A fitted model's guesses for materials that may not exist:

AuMg10Al2 (Fmmm), (111) surface / ML-r2SCAN / work function φ 3.79 eV
lanthanum hafnium magnesium carbide (La₂Hf₆MgC₃) (P6/mmm), (101̄3) surface / ML-r2SCAN+rVV10 / work function φ 3.32 eV
intermetallic Sn₃Pt₄ (R3̄), (022̄1) surface / ML-r2SCAN+rVV10 / work function φ 4.73 eV
manganese gold carbide (Mn₃AuC₂) (P3̄m1), (0001) surface / ML-r2SCAN / work function φ 4.65 eV
titanium tungsten cobalt boride (TiW₂CoB₃) (Cmcm), (170) surface / ML-r2SCAN / work function φ 4.63 eV
AuY₄SeS₂ (P2/m), (100) surface / ML-r2SCAN / work function φ 3.46 eV
intermetallic TiAl₄Pd₃ (P6/mmm), (101̄1) surface / ML-r2SCAN / work function φ 4.36 eV
RuCrAlNbO₁₀ (Fm3̄m), (211) surface / ML-r2SCAN+U / work function φ 6.91 eV
copper scandium telluride (Cu₃ScTe₄) (I4̄2m), (101) surface / ML-r2SCAN+rVV10 / work function φ 5.32 eV
magnesium thallium germanide (Mg₃Tl₂Ge₃) (Pnma), (100) surface / ML-r2SCAN / work function φ 3.92 eV
intermetallic SrAuAg₄ (Cmcm), (100) surface / ML-r2SCAN / work function φ 3.65 eV
Hf10SiB3 (R3), (01-15) surface / ML-r2SCAN / work function φ 3.59 eV
intermetallic Au₃InSn₄ (P6₃mc), (101̄0) surface / ML-r2SCAN / work function φ 4.28 eV
strontium palladium arsenide (Sr₃Pd₂As₃) (Cmcm), (010) surface / ML-r2SCAN+rVV10 / work function φ 2.97 eV
gallium scandium sulfide (GaSc₂S₄) (Cmcm), (023) surface / ML-r2SCAN / work function φ 4.96 eV
vanadium nickel silicide (VNiSi) (Pnma), (201) surface / ML-r2SCAN / work function φ 4.40 eV